Machine-learning estimates, not calculations

tetragonal CoSn2(101)/hexagonal YCu5(10-10) interface by ML-estimated r2SCAN+rVV10 => interfacial work of separation 2.3 J/m2
cubic TaC(100)/hexagonal WB2(0001) interface by ML-estimated r2SCAN+rVV10 => interfacial work of separation 4.3 J/m2
orthorhombic Zr3AlN(001)/cubic Pt(110) interface by ML-estimated r2SCAN+rVV10 => interfacial work of separation 5.5 J/m2
Fd-3m TiW(100) [bcc (100)] on Pm-3n Nb3Ge(100) by ML-estimated r2SCAN+rVV10 => interfacial work of separation 4.2 J/m2